BiAgSiS4 (I-4), Ni_Ag / ML-r²SCAN with HSE06 band edges (remark: further charges may be stable) / (+/0) CTL above the VBM: 1.10 eV
Ga3InP4 (P-43m), P on In's site / ML-r²SCAN with HSE06 band edges (remark: further charges may be stable) / (+/0) CTL above the VBM: 1.30 eV
Ca2LiRbH12N6 (P-1), V_N / ML-r²SCAN with HSE06 band edges (remark: further charges may be stable) / (+/0) CTL above the VBM: 3.29 eV
BaSe2 (C2/c), V_Ba / ML-r²SCAN+rVV10 with HSE06 band edges (remark: further charges may be stable) / (+/0) CTL above the VBM: 0.32 eV
SrVO5SeF (Pbca), Ag_i / ML-r²SCAN with HSE06 band edges (remark: further charges may be stable) / (+/0) CTL above the VBM: 3.11 eV
ZrS3 (P2_1/m), V_Zr / ML-r²SCAN+rVV10 with HSE06 band edges (remark: further charges may be stable) / (+/0) CTL above the VBM: 0.43 eV
Bi2Se3 (R-3m), interstitial H / ML-r²SCAN+rVV10 with HSE06 band edges (remark: further charges may be stable) / (+/0) CTL above the VBM: 0.77 eV
Sn4Zn4Al9As17 (P2/m), V_As / ML-r²SCAN with HSE06 band edges (remark: further charges may be stable) / (+/0) CTL above the VBM: 0.55 eV
V2O11Se2 (C2/c), Li_i / ML-DFT-HSE06 (remark: further charges may be stable) / (+/0) CTL above the VBM: 2.59 eV
PdS (P4_2/m), Br_S / ML-DFT-HSE06 (remark: further charges may be stable) / (+/0) CTL above the VBM: 0.81 eV
InGa2Sb3 (Cc), interstitial Sb / ML-r²SCAN+rVV10 with HSE06 band edges (remark: further charges may be stable) / (+/0) CTL above the VBM: 0.27 eV
PtS (P4_2/m), F_S / ML-r²SCAN with HSE06 band edges (remark: further charges may be stable) / (+/0) CTL above the VBM: 1.16 eV
Ca6Nb5GaBi4O26 (C2), Bi on O's site / ML-DFT-HSE06 (remark: further charges may be stable) / (+/0) CTL above the VBM: 2.82 eV
BiAgSr3O6 (R-3c), V_O / ML-r²SCAN with HSE06 band edges (remark: further charges may be stable) / (+/0) CTL above the VBM: 1.33 eV
C5H12N2O3 (P2/c), V_O / ML-r²SCAN with HSE06 band edges (remark: further charges may be stable) / (+/0) CTL above the VBM: 2.01 eV
CsAlSi2As4 (P2), As vacancy / ML-DFT-HSE06 (remark: further charges may be stable) / (+/0) CTL above the VBM: 0.67 eV